Surrogate-model predictions

ML-hybrid DFT (HSE06) gives Ta on Ti's site next to interstitial vanadium (V, which isn't a vacancy) in anatase TiO2 [I41/amd] a binding energy of the complex for Ta_Ti• + vanadiumᵢ•• ⇌ (Ta_Ti–vanadiumᵢ)••• (> 0 is attractive) of -0.21 eV.
estimated HSE06 gives F on the O sublattice next to Li at an interstitial site in monoclinic HfO2 a binding energy at E_F = the host's own trapped hole's level of -0.19 eV.
ML-predicted HSE06 predicts that the first-neighbour pair formed by Ca on the Ge sublattice and Zn substituting for Ge in germanium has a Fermi-level-dependent binding energy at the valence band's top of 1.14 eV.
ML-predicted HSE06 predicts that the interstitial As atom, q = +5 in quartz-type GeO2 has a migration enthalpy of 1.47 eV.
estimated HSE06 predicts that the Ag_B-As_i pair in cubic BAs [F-43m] (remark: shallow levels aren't counted) has a E(+1/0) − E_VBM of 0.3 eV.
ML-predicted DFT-HSE06 gives vanadium interstitial migration in Ga2O3 [C2/m, No. 12] (β-phase, q=+2) a migration barrier of 0.9 eV.
estimated HSE06 gives a Ca vacancy next to a N atom at an interstitial site in fluorite CaF2 a binding energy (positive if they attract) (v_Ca(0) + N_i(+2) → v_Ca–N_i(+2)) of 3.18 eV.
ML-estimated HSE06 gives a complex of the C_N substitutional defect and the B-on-Si substitution at nearest-neighbour separation in β-Si3N4 a binding energy (positive if they attract) (B_Si(0) + C_N(+1) + h⁺ → B_Si–C_N(+2)) of 1.6 eV.